Estimates, from a fitted model

# ML-estimated thermal conductivity κ [W/(m K)]; ML-estimated volume per atom [Å³ per atom]; ML-estimated shear modulus [GPa]; ML-estimated bulk modulus [gigapascals]
Pt(CuO)₃: 3.38, 12.02, 26, 130
Al₀.₆₂B₀.₃₈N: 24.1, 9.11, 150, 230
YSbSe₂O: 1.65, 22.2, 27, 60
Ca4ErB3S10: 1.38, 21.1, 24, 49
Fe₄(V₂O₇)₃: 4.45, 12.65, 42, 76
O₅H₃I: 2.11, 10.36, 18, 27
N₄SZn₃: 8.3, 12.62, 57, 120
LiY₀.₉₃Dy₀.₀₇F₄: 4.91, 11.97, 35, 80